Output of a DFT surrogate.

At the ML-DFT-r2SCAN level, trigonal GaPtNi4Hf2 (No. 164) shows a volume per atom of 14 Å³ per atom.
According to ML-r²SCAN+rVV10, rhombohedral AlSiTe3 (No. 148) has a volume per atom of 29 Å³ per atom.
According to ML-r²SCAN+U+rVV10, ZrGeO3 (R-3) has a volume per atom of 16 Å³ per atom.
At the ML-DFT-r2SCAN level, tetragonal Al5Ni24Fe3 (No. 123) shows a volume per atom of 11 Å³ per atom.
According to ML-r²SCAN+U, cubic MoMnFeO6 (No. 195) has a volume per atom of 13 Å³ per atom.
According to ML-DFT-r2SCAN, tetragonal WTaS (No. 107) has a volume per atom of 17 Å³ per atom.
According to ML-r²SCAN+rVV10, orthorhombic TiNa2As2 (No. 72) has a volume per atom of 25 Å³ per atom.
According to ML-DFT-r2SCAN, orthorhombic La3Si2Zn5 (No. 63) has a volume per atom of 22 Å³ per atom.